These calculated values have been blurred a little, so none is exact

approximate HSE06 run on HfO2 (Pca21), complex of fluorine replacing an oxygen atom and a hydrogen interstitial finished: complex binding energy for total charge 0 = 0.3 eV
approximate HSE06 run on α-Al2O3 (R-3c), C replacing an Al atom paired with Si in place of one Al atom finished: energy of the +2/+1 transition below the conduction band bottom = 3.77 eV